crystal & space group & theory & remark & ω$_{max}$(Γ) [cm⁻¹] \\
\hline
RaGeO$_3$ & C2/c & ML-r²SCAN & without LO-TO splitting & 872 \\